# A fitted model's guesses for real and hypothetical materials

[ML-HSE06] ReH2Cl2 (#1): estimated band gap = 2.83 eV
[ML-HSE06] Ba3Bi5 (#216): estimated band gap = 0.00 eV
[ML-HSE06] C16H18N2 (#2): estimated band gap = 4.16 eV
[ML-HSE06] C4H12Br4PtS2 (P21/c): estimated band gap = 2.74 eV
[ML-HSE06] RaLaFeNiO6 (Pma2): estimated band gap = 0.00 eV
[ML-HSE06] Si5Sn2Bi2Sb3C3 (#99): estimated band gap = 0.00 eV
[ML-HSE06] Ca12RhV7O32 (#1): estimated band gap = 2.34 eV
[ML-HSE06] Ni4SbTe3As3S (#164): estimated band gap = 0.00 eV
[ML-HSE06] Sn4Se3S5 (#156): estimated band gap = 1.43 eV
[ML-HSE06] LaSbS3 (#19): estimated band gap = 1.94 eV
[ML-DD-RSH-CAM] Ba2Hf3O8 (#12): estimated band gap = 7.26 eV
[ML-HSE06] BaS2SbP (#99): estimated band gap = 0.47 eV
[ML-HSE06] LiSbSeS (#11): estimated band gap = 1.16 eV
[ML-HSE06] CaAl2Se4 (#82): estimated band gap = 3.98 eV
[ML-HSE06] Sc4Te3IrSe3S3 (#1): estimated band gap = 0.10 eV
[ML-DD-RSH-CAM with spin-orbit coupling] Ca4Se3S (P2/c): estimated band gap = 3.65 eV
[ML-HSE06] SrMn(BO3)2 (#148): estimated band gap = 3.73 eV
[ML-DD-r²SCANH with spin-orbit coupling] KBaAcMoO6 (R3): estimated band gap = 4.59 eV
[ML-HSE06] Ca2NH (#164): estimated band gap = 2.94 eV
[ML-HSE06] Li2CdZrO4 (I-4): estimated band gap = 4.55 eV
[ML-HSE06] OsTc3N2 (#194): estimated band gap = 0.00 eV
[ML-GW (G₀W₀@r²SCAN)] ZnAl4As4Te (#82): estimated band gap = 2.57 eV
[ML-HSE06+D3] Cu2BeSnTe4 (#82): estimated band gap = 0.78 eV
[ML-HSE06] KRbC2O4 (#119): estimated band gap = 5.48 eV
[ML-G0W0 with spin-orbit coupling] CuZn2GaS4 (#44): estimated band gap = 2.10 eV
[ML-HSE06] CsAlCr2O8 (#187): estimated band gap = 3.69 eV
[ML-HSE06] Rb2LiSrCl5 (Cmc21): estimated band gap = 6.37 eV
[ML-HSE06] La2CS (#166): estimated band gap = 0.19 eV
[ML-HSE06] PdCuSc (#12): estimated band gap = 0.00 eV
[ML-HSE06] MgSc4BeO8 (P21/c): estimated band gap = 5.64 eV
[ML-GW (G₀W₀@r²SCAN)] CoGaTeO6 (#15): estimated band gap = 1.72 eV
[ML-HSE06] LiTiPO4 (#63): estimated band gap = 2.34 eV